Ra2W(PO4)(P2O7) [P21/c] by ML-r2SCAN+U -> bulk modulus B 58 GPa
Mn2 Nb1 Zr1 [Fm-3m] by ML-r2SCAN -> formation energy per atom 0.08 eV atom⁻¹
two-layer V2PtSe6 slab by ML-r2SCAN+rVV10 (remark: this method failed a lab check) -> separation energy per unit area 0.368 J/m²
Cu1 Mg1 P1 [Pnma], carbon at the phosphorus position (C_P), at the allowed chemical potentials that minimize its formation energy by ML-r2SCAN with HSE06 band edges (remark: further charges may be stable) -> ΔH_f (E_F = E_VBM + E_g/2) 2.86 eV
Ca6 F1 In2 Zr1 [Fm-3m] by ML-r2SCAN -> bulk modulus B 38.5 GPa
Mg3 O9 Ti1 [Cc] by ML-HSE06 -> estimated energy gap 4.69 eV
Al9 Fe2 Mg16 Ru2 Sr1 [P6/mmm] by ML-r2SCAN -> estimated energy gap 0.00 eV
AuPb2/Ge(001) by ML-r2SCAN with HSE06 band edges (remark: this method failed a lab check) -> Schottky barrier Φ_n 0.67 eV
Na2 O4 Pt1 Zn1 (111) surface [P2/m] by ML-r2SCAN -> VBM depth below vacuum 4.36 eV
Al8 Cu3 Ga1 (111) surface [Pm-3m] by ML-r2SCAN -> work function 4.34 eV
Al4 Ir2 Mn1 Zn1 [Cm] by ML-r2SCAN -> plasma frequency ω_p 3.29 eV
K2 Sn1 Te6 U2 [C2/m], vacancy on the tin sublattice (V_Sn) by ML-r2SCAN+rVV10 with HSE06 band edges (remark: further charges may be stable) -> charge-state transition level (0/-) referenced to the VBM 0.28 eV
InAsP (P content 62.5%)/AlGaAs (Al content 56.25%) (substrate: AlAs0.875Sb0.125(001)) by ML-HSE06+SOC (remark: this method failed a lab check) -> band offset CBM(Al0.5625Ga0.4375As) − CBM(InAs0.375P0.625) 0.70 eV
C17H13ClCuN4O4 [P-1], (201) surface by ML-r2SCAN+rVV10 -> E_surf 0.16 J/m²
K4Pd3O2 [P-3m1], neutral O vacancy, O-rich by ML-r2SCAN -> formation energy E_f 3.85 eV
ZnSe/InAlSb (In content 12.5%) (substrate: InP(001)) by ML-HSE06+SOC (remark: this method failed a lab check) -> band offset CBM(In0.125Al0.875Sb) − CBM(ZnSe) 0.42 eV